Surrogate-model predictions

Compound, Symmetry, System, Theory, Remark, Result
4H-SiC, P63mc, F on C's site next to S on C's site, surrogate HSE06, shallow levels aren't counted, transition level ε(+/0) measured from the VBM 2.76 eV
zinc-blende cadmium(II) telluride, "F-43m, No. 216", Na–Cu defect pair (Na_Cd–Cu_i), ML-HSE06, -, pairing energy (positive = bound) for Na_Cd^- + Cu_i^+ → (Na_Cd-Cu_i)^0 0.49 eV
zircon (ZrSiO4), -, La–Ta defect pair (La_Zr–Ta_Zr), ML-predicted HSE06, shallow levels aren't counted, transition level ε(0/−) measured from the VBM 5.35 eV
zinc-blende Si0.5Ge0.5, -, "Be–Ga defect pair (Be_Si–Ga_Si), ordered mixed crystal", ML-HSE06, shallow levels aren't counted, transition level ε(2−/3−) measured down from the CBM 0.72 eV
low quartz (silicon(IV) oxide), -, As–Te defect pair (As_Si–Te_O), ML-HSE06, -, pairing energy (positive = bound) for As_Si^+ + Te_O^2+ → (As_Si-Te_O)^3+ -0.79 eV
rutile germanium oxide, -, "migration of the Cr interstitial, charge state +2", ML-r2SCAN, -, migration barrier 0.95 eV
bixbyite In2O3, Ia-3, Li on In's site next to interstitial Na, estimated HSE06, -, pairing energy (positive = bound) for neutral defects 2.64 eV
2H-aluminium nitride, -, In–In defect pair (In_Al–In_Al), surrogate HSE06, -, pairing energy (positive = bound) for neutral defects -0.06 eV
wurtzite GaN, P63mc, "interstitial Be next to interstitial vanadium (V, which isn't a vacancy)", estimated HSE06, shallow levels aren't counted, transition level ε(4+/3+) measured from the VBM 1.32 eV
molybdenite (molybdenum(IV) sulfide), "P63/mmc, No. 194", Se–F defect pair (Se_S–F_i), ML-predicted HSE06, -, pairing energy (positive = bound) for neutral defects -0.03 eV
β-trisilicon tetranitride, -, C–Li defect pair (C_N–Li_i), ML-predicted HSE06, -, pairing energy (positive = bound) for neutral defects 4.17 eV
monoclinic gallia, -, C–In defect pair (C_Ga–In_Ga), ML-HSE06, -, pairing energy (positive = bound) for C_Ga^2+ + In_Ga^0 → (C_Ga-In_Ga)^2+ 0.21 eV
InGaAs2, P-4m2, "Au migration by the interstitial mechanism, ordered zinc-blende, charge -1", surrogate HSE06, -, migration barrier 0.64 eV
monoclinic HfO2, P21/c, vacancy of Hf next to interstitial Co, ML-estimated HSE06, -, pairing energy (positive = bound) for V_Hf^3- + Co_i^2+ → (V_Hf-Co_i)^- 4.54 eV
ZnS, F-43m, "Br migration by the interstitial mechanism, zinc-blende, charge -1", estimated r2SCAN, -, migration barrier 0.95 eV
2H-tungsten(IV) selenide, -, Ge–Na defect pair (Ge_W–Na_W), estimated HSE06, shallow levels aren't counted, transition level ε(3−/4−) measured from the VBM 1.42 eV
wurtzite zinc monoxide, "P63mc, No. 186", Ti–Zn defect pair (Ti_Zn–Zn_i), estimated HSE06, -, pairing energy (positive = bound) for neutral defects -0.06 eV
zircon-type hafnium(IV) silicate, -, "migration of the Se_O–V_O pair, charge state 0", ML-estimated HSE06, -, migration barrier 4.31 eV
alpha-aluminium oxide, "R-3c, No. 167", B–Na defect pair (B_Al–Na_Al), ML-estimated HSE06, shallow levels aren't counted, transition level ε(+/0) measured from the VBM 0.77 eV
h-boron nitride, -, In–Na defect pair (In_B–Na_B), ML-HSE06, shallow levels aren't counted, transition level ε(2+/+) measured from the VBM 0.02 eV
zinc-blende indium monophosphide, "F-43m, No. 216", S–Ni defect pair (S_P–Ni_i), surrogate HSE06, -, pairing energy (positive = bound) for S_P^+ + Ni_i^0 → (S_P-Ni_i)^+ 0.04 eV
ordered Hf0.5Zr0.5O2, "Pc, No. 7", "Ta–Ti defect pair (Ta_Zr–Ti_Hf), ordered mixed crystal", surrogate HSE06, -, pairing energy (positive = bound) for Fermi level at the conduction band minimum -0.66 eV
rhombohedral perovskite lanthanum aluminum oxide, -, C–Sn defect pair (C_La–Sn_La), surrogate HSE06, -, pairing energy (positive = bound) for C_La^- + Sn_La^+ → (C_La-Sn_La)^0 1.01 eV
calcium difluoride, "Fm-3m, No. 225", Na–Cr defect pair (Na_Ca–Cr_i), estimated HSE06, shallow levels aren't counted, transition level ε(+/0) measured from the VBM 4.74 eV